# Values estimated by a neural network for real and hypothetical materials

| Crystal | Functional | Remark | Energy per unit area required to separate the layers [J m-2] |
|---|---|---|---|
| two-layer TaOsCl₄ | ML-r2SCAN+rVV10 | this method failed a lab check | 0.240 |
| two-layer LiGaP₂S₆ | ML-r2SCAN+rVV10 | this method failed a lab check | 0.242 |
| bilayer YSe3 | ML-r2SCAN+rVV10 | this method failed a lab check | 0.372 |
| bilayer NbNiTe5 | ML-r2SCAN+rVV10 | this method failed a lab check | 0.351 |
| two-layer CoBr₃ | ML-r2SCAN+rVV10 | this method failed a lab check | 0.224 |
| two-layer CrO₃ | ML-r2SCAN+rVV10 | this method failed a lab check | 0.283 |
| stack of two La monolayers | ML-r2SCAN+rVV10 | this method failed a lab check | 0.336 |
| bilayer CuBiP₂Se₆ (space group 148) | ML-r2SCAN+rVV10 | this method failed a lab check | 0.271 |
| two-layer CuC₂S₂O₆F₆ | ML-r2SCAN+rVV10 | this method failed a lab check | 0.162 |
| two-layer VCl₃ | ML-r2SCAN+rVV10 | this method failed a lab check | 0.199 |
| two-layer (ClO)₂SeO₄ | ML-r2SCAN+rVV10 | this method failed a lab check | 0.204 |
| two-layer TaOsSe₃ | ML-r2SCAN+rVV10 | this method failed a lab check | 0.354 |
| two-layer Cr₂Te₅ | ML-r2SCAN+rVV10 | this method failed a lab check | 0.463 |
| two-layer CrCu₂Se₄ | ML-r2SCAN+rVV10 | this method failed a lab check | 0.354 |
| two-layer Nb₂S₆I | ML-r2SCAN+rVV10 | this method failed a lab check | 0.274 |
| bilayer AgCSO3F3 | ML-r2SCAN+rVV10 | this method failed a lab check | 0.147 |